Surrogate-model predictions

HfO2 (P21/c), Br migration by the vacancy mechanism, monoclinic, on O's site, paired with a vacancy of O, charge +3 by ML-r2SCAN → rate-limiting migration barrier 2.38 eV
4H-SiC, Pt_C substitutional defect and C at an interstitial site on neighbouring sites by surrogate HSE06 (remark: shallow levels aren't counted) → E(-1/-2) − E_VBM 2.83 eV
monoclinic ZrO2 (P21/c), extra N atom between lattice sites next to the Ni_i defect by ML-estimated HSE06 → pair binding energy at total charge +3 0.13 eV